Calculated results with some random noise added

[approximate DFT (r2SCAN)] gallium monophosphide, Ru interstitial migration, doubly positive (remark: At the highest saddle the closed shell isn't the lowest electronic state; If the spin changes on the way, to 2 unpaired electrons, the barrier in r2SCAN in the smaller cell could be as low as 1.57 eV): 3D migration energy barrier Em = 1.92 eV
[approximate DFT (r2SCAN)] tungsten(IV) sulfide (space group No. 194), P interstitial migration, bulk 2H, singly negative: 2D migration barrier in the (0 0 1) plane = 1.98 eV
[approximate DFT (r2SCAN)] lithium metatantalate (space group No. 161), vacancy-assisted diffusion of substitutional S on O sites, rhombohedral, doubly positive (remark: The lowest form's or the saddle's largest moves, in the smaller cell and then in HSE06, add up to over 0.8 Å, so HSE06's value is less sure): 2D migration barrier in the (0 0 1) plane = 1.64 eV
[approximate hybrid DFT (HSE06)] elemental silicon, Ti interstitial migration, singly positive, unpaired electrons: 3: 3D migration energy barrier Em = 1.99 eV
[approximate DFT (r2SCAN)] germanium(IV) oxide (space group No. 152), F interstitial migration, α-quartz, singly negative: migration energy (Em) parallel to [0 0 1] = 0.2 eV
[approximate DFT (r2SCAN)] disilicon dinitride oxide (space group No. 36), Cr interstitial migration, orthorhombic, doubly positive, unpaired electrons: 4: migration energy (Em) parallel to [0 0 1] = 0.43 eV
[approximate DFT (r2SCAN)] SiC (space group F-43m), P migration by the vacancy mechanism, 3C, on Si's site, paired with a vacancy of Si, charge 0, unpaired electrons: 1: 3D migration energy barrier Em = 4.84 eV
[approximate DFT (r2SCAN)] moly disulfide (space group No. 194), N interstitial migration, bulk 2H, net charge 0, unpaired electrons: 1: 2D migration barrier in the (0 0 1) plane = 2.27 eV
[approximate DFT (r2SCAN)] yttrium aluminium garnet (space group No. 230), Fe interstitial migration, garnet, triply positive, unpaired electrons: 5: 3D migration energy barrier Em = 1.07 eV
[approximate DFT (r2SCAN)] Al2O3 (space group R-3c), Cr migration by the interstitial mechanism, corundum, charge +3, unpaired electrons: 3 (remark: 1 of the search's elastic bands or relaxations gave no result, which could hide a lower path): migration energy (Em) parallel to [0 0 1] = 3.63 eV
[approximate hybrid DFT (HSE06)] carbon (space group No. 227), F interstitial migration, diamond-cubic, singly positive (remark: The program warned of excitonic_instability at the lowest form or on the highest hop, so an electronic state may not be the lowest; At the highest saddle the closed shell isn't the lowest electronic state; If the spin changes on the way, to 2 unpaired electrons, the barrier in HSE06 could be as low as 4.49 eV): 3D migration energy barrier Em = 4.51 eV
[approximate DFT (r2SCAN)] red copper oxide (space group No. 224), Ag interstitial migration, cuprite, singly positive (remark: The lowest form's or the saddle's largest moves, in the smaller cell and then in HSE06, add up to over 0.8 Å, so HSE06's value is less sure): 3D migration energy barrier Em = 0.51 eV